# ML estimates for known or invented materials

At the ML-DFT (PBEsol) level, a (111) slab of TiW in Fd-3m shows a surface energy γ of 2.70 J/m².
According to an ML model of a dielectric-dependent hybrid + SOC, KTaO$_3$/SrSn$_{0.25}$Zr$_{0.75}$O$_3$, strained to Ba$_{0.5}$Sr$_{0.5}$HfO$_3$ (001) (remark: this method failed a lab check) has a band offset VBM(KTaO$_3$) − VBM(SrZr$_{0.75}$Sn$_{0.25}$O$_3$) of 0.60 eV.
At the ML-r²SCAN+rVV10 level, Ir(100) [Fm-3m]/LaB$_6$(111) [Pm-3m] (remark: this method failed a lab check) shows an interfacial work of separation of 4.13 J/m².
At the ML-DFT (PBEsol) level, Sn$_7$S$_8$ in Amm2 shows a formation energy from the elements of -0.44 eV/atom.
According to ML-r2SCAN meta-GGA, the V/AlSb(001) metal-semiconductor junction has an interfacial energy of 0.76 J/m².
According to ML-r²SCAN with HSE06 band edges, a Mg dopant on a Cu site in copper indium oxide in R-3m (remark: further charges may be stable) has an ε(0/+) − E$_v$ of 1.62 eV.
According to ML-r²SCAN+rVV10 with HSE06 band edges, the AuSn(10-11) [P6$_3$/mmc]/CaMg$_2$As$_2$(10-11) [P-3m1] contact (remark: this method failed a lab check) has an electron injection barrier of 1.16 eV.
According to ML-r²SCAN+rVV10 with HSE06 band edges, RbDyO$_2$(10-14) [R-3m]/BaHI(001) [P4/nmm] (remark: 4f levels left out) has a band offset VBM(RbDyO$_2$) − VBM(BaHI) of 0.87 eV.
At the ML-r2SCAN meta-GGA level, the (102) surface of Cu14InGa in P4/mmm shows a r²SCAN adsorption energy of N of 0.88 eV.
According to ML-r2SCAN meta-GGA, a neutral Co vacancy defect in L12 Co$_3$Pt (cobalt chemical potential at its upper limit) has a formation energy of 1.46 eV.
At the ML-r²SCAN+rVV10 level, PtSbAs$_2$ in I-42d (remark: without LO-TO splitting) shows a highest phonon wavenumber at q = 0 (without LO–TO splitting) of 224 1/cm.
At the ML-r²SCAN, quasi-harmonic to first order level, La2Ni4Bi2Te5N9O13 in P-3c1 shows a r2SCAN-calculated average linear thermal expansivity at T = 300 K of 9.9 10⁻⁶/K.